Approximate values from a learned model for real and hypothetical materials (not simulated directly)

crystal & symmetry & case & theory & remark & result \\
\hline
orthorhombic Ca$_2$AlPTe$_5$ & Cmc2$_1$ & - & ML-r2SCAN+rVV10 & - & estimated band gap 0.99 eV \\
Ca3Rh2 & P4/mbm & - & ML-r2SCAN & - & bulk modulus 51.3 GPa \\
monoclinic fergusonite-type holmium orthoniobate & - & Ti$_\text{Nb}$ center, at the chemical potential limit most favorable to the defect & ML-r2SCAN with HSE06 band edges & further charges may be stable & formation energy with Fermi level in mid gap -0.50 eV \\
BiTa8Nb7O40 & Cm & - & ML-r2SCAN & - & electron effective mass 0.96 m_e \\
InGaP (25% In)/Al$_{0.625}$Ga$_{0.375}$As$_{0.4375}$P$_{0.5625}$ heterostructure, pseudomorphic on AlAs(001) & - & - & ML-HSE06 with spin–orbit coupling & this method failed a lab check & hole barrier from the first layer into the second 0.14 eV \\
W$_2$B contact on GaAs(100) & - & - & ML-r2SCAN & - & interface energy 2.08 J/m² \\
orthorhombic AcMgH$_5$ & Cmcm & - & ML-r2SCAN & - & electronic permittivity 5.24 \\
amorphous Sn$_{0.61}$Si$_{0.19}$In$_{0.11}$Te$_{0.09}$O$_{1.945}$ & - & - & ML-r2SCAN with HSE06's shift & a learned potential made the glass; this method failed a lab check & estimated Tauc gap 2.84 eV \\
monoclinic FrBi(CO$_3$)$_2$ & C2/c & - & ML-HSE06 & - & static dielectric constant 12.2 \\
amorphous Sb$_{14}$Se$_{67}$Te$_{19}$ & - & - & an ML model of a learned potential & - & density 4.92 g/cm³ \\
orthorhombic Ca$_6$TeAs$_4$Se$_{10}$ & Cmm2 & - & ML-r2SCAN and r2SCAN+rVV10 & - & static dielectric constant 24.7 \\
a-Si$_2$P$_2$O$_9$ on top of 4H-SiC & - & - & ML-r2SCAN with hybrid band edges & a learned potential made the glass; this method failed a lab check & electron barrier 4.17 eV \\
monoclinic AgAlGe$_2$As$_4$ & P2$_1$ & Al$_\text{Ge}$ center, at the chemical potential limit most favorable to the defect & ML-r2SCAN with HSE06 band edges & further charges may be stable & formation energy with Fermi level in mid gap 0.05 eV \\
Gd2Zr2O7 & P21/c & - & ML-r2SCAN & - & mean lattice thermal conductivity with one isotope of each element at 300 K by the Boltzmann equation in r2SCAN 2.83 W/(m K) \\
HfAuIn & F-43m & - & ML-LDA & - & estimated band gap 0.40 eV \\
TaV$_2$ contact on Ga$_2$AsSb(110) & - & - & ML-r2SCAN with HSE06 band edges & this method failed a lab check & electron barrier 0.09 eV \\